Task: estimate the ML-HSE06+SOC result for GaAs/In0.6875Al0.3125As on In0.75Al0.25As(001) (remark: this method failed a lab check).
Answer: Ec(In0.6875Al0.3125As) - Ec(GaAs) 0.12 eV

Task: estimate the ML-HSE06+SOC result for AlAs0.9375P0.0625/Si0.28125Ge0.71875 on Si0.71875Ge0.28125(001) (remark: this method failed a lab check).
Answer: Ec(Si0.28125Ge0.71875) - Ec(AlAs0.9375P0.0625) 0.16 eV

Task: estimate the ML-HSE06+SOC result for the In0.625Al0.0625Ga0.3125As–In0.25Al0.5625Ga0.1875As heterointerface (substrate: GaAs(001)) (remark: this method failed a lab check).
Answer: Ec(In0.25Al0.5625Ga0.1875As) - Ec(In0.625Al0.0625Ga0.3125As) 0.70 eV

Task: estimate the ML-HSE06+SOC result for the GaAs1−xPx (x = 0.75)–Si1−xGex (x = 0.03125) heterointerface (substrate: In0.1875Ga0.8125P(001)) (remark: this method failed a lab check).
Answer: Ec(Si0.96875Ge0.03125) - Ec(GaAs0.25P0.75) -0.68 eV

Q: What does ML-HSE06+SOC give for the Al0.75Ga0.25As0.4375P0.5625–In0.1875Al0.8125As0.5P0.5 heterointerface (substrate: GaAs(001)) (remark: this method failed a lab check)?
A: The Ec(In0.1875Al0.8125As0.5P0.5) - Ec(Al0.75Ga0.25As0.4375P0.5625) is 0.07 eV.

Q: What does ML-HSE06+SOC give for the In0.375Al0.0625Ga0.5625As–HgxCd1−xS (x = 0.0625) heterointerface (substrate: GaAs(001)) (remark: this method failed a lab check)?
A: The Ec(Hg0.0625Cd0.9375S) - Ec(In0.375Al0.0625Ga0.5625As) is -0.39 eV.

Q: What does ML-HSE06+SOC give for Zn0.1875Mg0.8125Te/Zn0.1875Mg0.8125Se0.25Te0.75 on CdTe(001) (remark: this method failed a lab check)?
A: The Ec(Zn0.1875Mg0.8125Se0.25Te0.75) - Ec(Zn0.1875Mg0.8125Te) is -0.25 eV.

Task: estimate the ML-HSE06+SOC result for Zn0.3125Cd0.6875Se/GaSb on InP(001) (remark: this method failed a lab check).
Answer: Ec(GaSb) - Ec(Zn0.3125Cd0.6875Se) 0.76 eV

Task: estimate the ML-HSE06+SOC result for the Si1−xGex (x = 0.0625)–gallium arsenide heterointerface (substrate: Si0.78125Ge0.21875(001)) (remark: this method failed a lab check).
Answer: Ec(GaAs) - Ec(Si0.9375Ge0.0625) 0.46 eV

Q: What does ML-HSE06+SOC give for the In0.75Al0.25P0.75Sb0.25–In0.75Ga0.25P0.75Sb0.25 heterointerface (substrate: GaAs0.375Sb0.625(001)) (remark: this method failed a lab check)?
A: The Ec(In0.75Ga0.25P0.75Sb0.25) - Ec(In0.75Al0.25P0.75Sb0.25) is -0.27 eV.

Q: What does ML-HSE06+SOC give for the Cd0.5Mg0.5S0.6875Te0.3125–aluminum antimonide heterointerface (substrate: InAs(001)) (remark: this method failed a lab check)?
A: The Ec(AlSb) - Ec(Cd0.5Mg0.5S0.6875Te0.3125) is 0.77 eV.

Task: estimate the ML-HSE06+SOC result for the InAs1−xSbx (x = 0.0625)–In0.3125Ga0.6875As0.1875Sb0.8125 heterointerface (substrate: InAs(001)) (remark: this method failed a lab check).
Answer: Ec(In0.3125Ga0.6875As0.1875Sb0.8125) - Ec(InAs0.9375Sb0.0625) 0.61 eV